Calculated results with some random noise added

| compound | space group | system | method | remark | result |
|---|---|---|---|---|---|
| alpha-quartz SiO₂ | - | K in an interstitial position complexed with a C substitutional on Si | approximate HSE06 | - | (+2/+1) CTL above the VBM 0.83 eV |
| SiC | P63mc | Cl migration by the interstitial mechanism, 4H, charge -1 | approximate r2SCAN | - | migration energy for two-dimensional diffusion in the (0 0 1) plane 1.22 eV |
| diamond (C) | - | substitutional Be dopant complexed with a substitutional B dopant | approximate HSE06 | - | (-1/-2) CTL above the VBM 3.79 eV |
| BN | P63/mmc | vanadium migration by the interstitial mechanism, hexagonal, charge +2, unpaired electrons: 3 | approximate HSE06 | - | migration energy for two-dimensional diffusion in the (0 0 1) plane 1.6 eV |
| monoclinic HfO₂ | No. 14 | vacancy-assisted diffusion of substitutional Sr on Hf sites, charge state -6 | approximate HSE06 | The guest and the vacancy have formal charges of one sign, so they may repel, and be kept together only by the definition | migration energy for two-dimensional diffusion in the (1 0 0) plane 3.45 eV |
| tetragonal Hf1 O4 Si1 | No. 141 | H in an interstitial position complexed with a N substitutional on O | approximate HSE06 | - | complex binding energy (positive if bound) for neutral defects 5.55 eV |
| cubic BAs | No. 216 | As-on-B antisite defect complexed with an As-on-B antisite defect | approximate HSE06 | - | (+1/0) CTL above the VBM 1.26 eV |
| bixbyite Y₂O₃ | - | Ge substitutional on Y | approximate HSE06 | some electrons of Ge_Y(-2) may be the host's own; some electrons of Ge_Y(-3) may be the host's own | (-2/-3) CTL above the VBM 5.79 eV |